Formula	Symmetry	System	Method	Remark	Result
C24H24B2O6	P-1	(001) surface	ML-r²SCAN+U	-	VBM depth below vacuum 5.1 eV
film of Ba2ZrO4(110) (I4/mmm) on Ge(111) (Fd-3m), lattice match 2	-	-	ML-r²SCAN+rVV10 with HSE06 band edges	-	valence band step from Ge to Ba2ZrO4 -3.4 eV
NbN(100)/PbI2 monolayer junction	-	-	ML-r²SCAN+rVV10	-	work per unit area to rigidly separate the interface 1.0 J/m2
DyOs2Ga2	No. 139	(110) slab	ML-DFT (r2SCAN)	-	work function φ 4.2 eV
Ge0.96Si0.04O2 glass	-	-	ML-r²SCAN with HSE06's shift	a learned potential made the glass; this method failed a lab check	estimated optical gap E_opt from Tauc extrapolation 4.9 eV
Ca2GeS4	No. 139	(114) slab	ML-r²SCAN+rVV10	-	surface energy 0.5 J/m2
LiAsF6	R-3	Ge on As's site, in the growth that favours it most	ML-r²SCAN with HSE06 band edges	further charges may be stable	midgap formation energy 0.0 eV
monolayer ZrSe2 on Tl(10-10)	-	-	ML-r²SCAN+rVV10 with HSE06 band edges	this method failed a lab check	electron Schottky barrier 0.2 eV
Cu2CdGeSe2S2	No. 42	F_Se, under the most favorable growth conditions for the defect	ML-r²SCAN with HSE06 band edges	further charges may be stable	midgap formation energy 1.2 eV
β-Ga2O3(010)/Pt5Ga3 interface	-	-	ML-r²SCAN with HSE06 band edges	this method failed a lab check	electron Schottky barrier 0.8 eV
AgCu2PS4(010) (Pmn2_1) on top of Cu15Si4(100) (I-43d)	-	-	ML-r²SCAN+rVV10	this method failed a lab check	work of interfacial separation 1.2 J/m2
TlPbAlF6	No. 74	(110) slab, from the bulk band edges	ML-hybrid DFT (HSE06)	-	VBM depth below vacuum 7.8 eV